Machine-learning estimates, not calculations

GaP (gallium phosphide), nearest-neighbor Br$_{\mathrm{P}}$–Ca$_{\mathrm{Ga}}$ pair by ML-predicted HSE06 → pairing energy (positive means attraction) for Fermi level at the conduction band minimum 0.46 eV
zircon-type ZrSiO$_4$, nearest-neighbor Te$_{\mathrm{O}}$–Vac$_{\mathrm{Zr}}$ pair by ML-HSE06 → pairing energy (positive means attraction) for Te$_{\mathrm{O}}^{+2}$ + Vac$_{\mathrm{Zr}}^{0}$ -> (Te$_{\mathrm{O}}$–Vac$_{\mathrm{Zr}}$)$^{+2}$ 7.11 eV
α-quartz GeO2 [P3121], Ca on Ge's site next to interstitial K by surrogate HSE06 → pairing energy (positive means attraction) for Ca$_{\mathrm{Ge}}^{-1}$ + K$_{\mathrm{i}}^{+1}$ -> (Ca$_{\mathrm{Ge}}$–K$_{\mathrm{i}}$)$^{0}$ 1.59 eV
Si (silicon), nearest-neighbor Li$_{\mathrm{i}}$–Na$_{\mathrm{i}}$ pair by surrogate HSE06 → pairing energy (positive means attraction) for Li$_{\mathrm{i}}^{+1}$ + Na$_{\mathrm{i}}^{+1}$ -> (Li$_{\mathrm{i}}$–Na$_{\mathrm{i}}$)$^{+2}$ -0.33 eV
monoclinic ZrO2 [P21/c], Fe on Zr's site next to Zr on O's site by ML-HSE06 → pairing energy (positive means attraction) for Fe$_{\mathrm{Zr}}^{-2}$ + Zr$_{\mathrm{O}}^{0}$ -> (Fe$_{\mathrm{Zr}}$–Zr$_{\mathrm{O}}$)$^{-2}$ 1.82 eV
HfZrO$_4$ (HZO) [Pc], nearest-neighbor C$_{\mathrm{O}}$–Sb$_{\mathrm{Zr}}$ pair, ordered mixed crystal by ML-HSE06 → pairing energy (positive means attraction) for Fermi level at the conduction band minimum -0.17 eV
fluorite ceria, nearest-neighbor Ca$_{\mathrm{Ce}}$–Ti$_{\mathrm{Ce}}$ pair by estimated HSE06 → pairing energy (positive means attraction) for Ca$_{\mathrm{Ce}}^{+1}$ + Ti$_{\mathrm{Ce}}^{+1}$ -> (Ca$_{\mathrm{Ce}}$–Ti$_{\mathrm{Ce}}$)$^{+2}$ 0.67 eV
4H-silicon carbide, nearest-neighbor Cl$_{\mathrm{C}}$–Li$_{\mathrm{i}}$ pair by ML-HSE06 → pairing energy (positive means attraction) for Cl$_{\mathrm{C}}^{0}$ + Li$_{\mathrm{i}}^{+1}$ -> (Cl$_{\mathrm{C}}$–Li$_{\mathrm{i}}$)$^{+1}$ 1.08 eV
zinc-blende ZnS [F$\bar{4}$3m], nearest-neighbor Na$_{\mathrm{Zn}}$–O$_{\mathrm{S}}$ pair by ML-estimated HSE06 → pairing energy (positive means attraction) for Na$_{\mathrm{Zn}}^{-1}$ + O$_{\mathrm{S}}^{+1}$ -> (Na$_{\mathrm{Zn}}$–O$_{\mathrm{S}}$)$^{0}$ 1.36 eV
Ge (germanium), nearest-neighbor N$_{\mathrm{Ge}}$–P$_{\mathrm{Ge}}$ pair by ML-HSE06 → pairing energy (positive means attraction) for Fermi level at the conduction band minimum 1.1 eV
ferroelectric orthorhombic hafnium oxide, Hf vacancy defect neighboring the vanadium interstitial by ML-HSE06 → pairing energy (positive means attraction) for Fermi level at the host's own trapped hole's level 2.36 eV
InGaZnO$_4$ (IGZO) [P2/m], nearest-neighbor Ga$_{\mathrm{Zn}}$–Ge$_{\mathrm{In}}$ pair, ordered mixed crystal by surrogate HSE06 → pairing energy (positive means attraction) for Ga$_{\mathrm{Zn}}^{+1}$ + Ge$_{\mathrm{In}}^{+1}$ -> (Ga$_{\mathrm{Zn}}$–Ge$_{\mathrm{In}}$)$^{+2}$ -0.29 eV
GaN (gallium nitride), Cu interstitial neighboring the vanadium interstitial by ML-estimated HSE06 → pairing energy (positive means attraction) for Cu$_{\mathrm{i}}^{+1}$ + vanadium$_{\mathrm{i}}^{0}$ -> (Cu$_{\mathrm{i}}$–vanadium$_{\mathrm{i}}$)$^{+1}$ 0.98 eV
zircon-type hafnium silicate, nearest-neighbor Sn$_{\mathrm{Hf}}$–Zn$_{\mathrm{Si}}$ pair by ML-HSE06 → pairing energy (positive means attraction) for Fermi level in the middle of the gap 0.27 eV
c-indium oxide, nearest-neighbor S$_{\mathrm{O}}$–S$_{\mathrm{O}}$ pair by surrogate HSE06 → pairing energy (positive means attraction) for neutral defects 0.21 eV
corundum (alumina), nearest-neighbor C$_{\mathrm{O}}$–O$_{\mathrm{i}}$ pair by estimated HSE06 → pairing energy (positive means attraction) for C$_{\mathrm{O}}^{0}$ + O$_{\mathrm{i}}^{0}$ -> (C$_{\mathrm{O}}$–O$_{\mathrm{i}}$)$^{0}$ 3.3 eV